Q: What does ML-DFT-r2SCAN give for monoclinic Ta2Ba4O9 (C2/c)?
A: The hole effective mass is 9 m_e.

Task: estimate the ML-r²SCAN+rVV10 result for Pa2O2TeS2 (R-3m).
Answer: hole effective mass 0.8 m_e

Task: estimate the ML-r²SCAN+rVV10 result for rhombohedral YLaBa3Te6 (R-3c).
Answer: hole effective mass 0.8 m_e

Q: What does ML-r²SCAN+rVV10 give for monoclinic Mo5Bi2O18 (C2)?
A: The hole effective mass is 4 m_e.

Q: What does ML-r²SCAN+rVV10 give for monoclinic C6F6MnN4S2 (P21/c)?
A: The hole effective mass is 13 m_e.

Q: What does ML-DFT-r2SCAN give for tetragonal MnCaSiO5 (I4mm)?
A: The hole effective mass is 2.2 m_e.

Q: What does ML-r²SCAN+U give for cubic Mn4B6O13 (I-43m)?
A: The hole effective mass is 13 m_e.

Task: estimate the ML-r²SCAN+U result for orthorhombic AlGdBaO4 (Aea2).
Answer: hole effective mass 2.8 m_e

Task: estimate the ML-r²SCAN+U+rVV10 result for CaCeInCl6 (P-31c).
Answer: hole effective mass 18 m_e

Task: estimate the ML-DFT-r2SCAN result for hexagonal TbSe3H3 (P63/m).
Answer: hole effective mass 0.5 m_e

Q: What does ML-DFT-r2SCAN give for orthorhombic Sn5LiAs9 (Pma2)?
A: The hole effective mass is 0.7 m_e.

Task: estimate the ML-r²SCAN+rVV10 result for triclinic C19H16Sb2O4 (P1).
Answer: hole effective mass 8 m_e